Estimated by a model fitted to DFT

Niobium migration by the interstitial mechanism in ZnSe in F-43m (zinc-blende, charge 0) was studied in estimated r2SCAN, where its migration energy equals 0.98 eV.
Interstitial sulfur diffusion in AlAs in F-43m (zinc-blende, charge 0) was studied in ML-predicted r2SCAN, where its kinetic barrier to long-range diffusion equals 1.09 eV.
The Ti_Zn–V_Zn complex in the 0 charge state in ZnS in F-43m (zinc-blende) was studied in estimated r2SCAN, where its long-range migration barrier equals 1.5 eV.
Within ML-predicted r2SCAN, the -1 state of Ga(i) in C (diamond-cubic) is found to have a migration barrier of 4.3 eV.
B(Ca) diffusing via V(Ca), q = -1 in fluorite CaF2 was studied in ML-estimated r2SCAN, where its long-range migration barrier equals 1.5 eV.
Vacancy-assisted Nb on Si sites (with V_Si) [+3] in 4H-SiC was studied in estimated r2SCAN, where its activation energy for migration equals 5.29 eV.
Within estimated HSE06, Br migration by the interstitial mechanism in Y3Al5O12 in Ia-3d (garnet, charge +1) is found to have a rate-limiting migration barrier of 0.77 eV.
Migration of interstitial P in Cu2O in Pn-3m (cuprite, charge +1) was studied in surrogate HSE06, where its hopping barrier for long-range diffusion equals 0.82 eV.